These calculated values have been blurred a little, so none is exact

approximate DFT-HSE06 run on diamond cubic Si, Ge-Na pair (Ge_Si–Na_i) finished: binding energy Eb (positive means attraction) for Fermi level at the valence band maximum = -0.23 eV
approximate DFT-HSE06 run on baddeleyite-type HfO2, Al-In pair (AlHf–InHf) (remark: the host may rearrange around Al_Hf–In_Hf(+1); a lower state of Al_Hf–In_Hf(+1) may be missing; the host may rearrange around Al_Hf–In_Hf(0)) finished: (+/0) charge transition level above the VBM = 0.29 eV